Machine-learning estimates, not calculations

4H-silicon carbide, silicon-site arsenic neighboring carbon-site vanadium
functional: estimated HSE06
binding energy (positive if they attract) (As_Si(+1) + vanadium_C(+1) → As_Si–vanadium_C(+2)): 0.09 eV

hexagonal GaN, single N vacancy paired with a single As atom replacing Ga at nearest-neighbour distance
functional: estimated HSE06
defect-pair binding energy for As_Ga(0) + v_N(+1) → As_Ga–v_N(+1): 1.6 eV